Predictions of a model fitted to DFT:

With ML-r²SCAN+rVV10, we obtain for amorphous Nb92La8 oxynitride with 17% N (remark: a learned potential made the glass) a Young's modulus of 91 GPa.
Calculations on amorphous Y48Ti47Ta5 oxide with ML-r²SCAN+rVV10 (remark: a learned potential made the glass) yield a Young's modulus of 118 GPa.
With ML-r²SCAN+rVV10, we obtain for melt-quenched amorphous Hf0.8La0.11Mg0.09OxNy (N/(N+O) = 0.41) (remark: a learned potential made the glass) a Young's modulus of 145 GPa.
With ML-r²SCAN+rVV10, we obtain for melt-quenched amorphous B0.85Ti0.15OxNy (N/(N+O) = 0.26) (remark: a learned potential made the glass) a Young's modulus of 70 GPa.
With ML-r²SCAN+rVV10, we obtain for amorphous Sn58Ga20Si14Zr8 oxide (remark: a learned potential made the glass) a Young's modulus of 118 GPa.
Calculations on melt-quenched amorphous Hf0.47Nb0.24La0.18Y0.11O1.975 with ML-r²SCAN+rVV10 (remark: a learned potential made the glass) yield a Young's modulus of 112 GPa.
Calculations on melt-quenched amorphous Al0.43Zr0.38Hf0.19OxNy (N/(N+O) = 0.17) with ML-r²SCAN+rVV10 (remark: a learned potential made the glass) yield a Young's modulus of 152 GPa.
Calculations on melt-quenched amorphous As20Ga22Ge30Se28 with ML-r²SCAN+rVV10 (remark: a learned potential made the glass) yield a Young's modulus of 52.2 GPa.
With ML-r²SCAN+rVV10, we obtain for melt-quenched amorphous Mg0.72Ge0.28OxNy (N/(N+O) = 0.35) (remark: a learned potential made the glass) a Young's modulus of 123 GPa.
Calculations on melt-quenched amorphous Ca7Sb8Si85 with ML-r²SCAN+rVV10 (remark: a learned potential made the glass) yield a Young's modulus of 82 GPa.
Calculations on melt-quenched amorphous Zn0.41In0.25Si0.21Ga0.13O1.4 with ML-r²SCAN+rVV10 (remark: a learned potential made the glass) yield a Young's modulus of 92 GPa.
Calculations on melt-quenched amorphous P40S38Se17Si5 with ML-r²SCAN+rVV10 (remark: a learned potential made the glass) yield a Young's modulus of 14.5 GPa.
Calculations on a-B10W77Y13 with ML-r2SCAN meta-GGA (remark: a learned potential made the glass; the modulus is about 15% above a fully relaxed glass's) yield a Young's modulus of 159 GPa.
Calculations on melt-quenched amorphous Si0.59Y0.27B0.14O1.795 with ML-r²SCAN+rVV10 (remark: a learned potential made the glass) yield a Young's modulus of 72 GPa.
Calculations on melt-quenched amorphous Zr0.58Y0.33P0.09O1.88 with ML-r²SCAN+rVV10 (remark: a learned potential made the glass) yield a Young's modulus of 122 GPa.
With ML-r²SCAN+rVV10, we obtain for melt-quenched amorphous S5Se11Si14Te70 (remark: a learned potential made the glass) a Young's modulus of 17.0 GPa.